Estimates, from a fitted model

For each compound: ML-estimated elastic constant C33 [GPa]; ML-estimated volume per atom [Å³]; ML-estimated bulk modulus B [GPa]
Sr0.99Ca0.01ClF: 76, 19.7, 55
AgBiF$_{4}$: 100, 15.0, 64
Mg$_{2}$SiMoC: 250, 14.3, 120
Ca$_{0.035}$Zr$_{0.035}$Al$_{0.7254}$In$_{0.2046}$N: 300, 11.7, 170
CuBrF: 27, 18.4, 23
Pr5Ta2O13: 250, 14.3, 140
Mn0.98Mg0.009Co0.001Ca0.01CO3: 130, 10.3, 110
TmTlCo: 120, 20, 80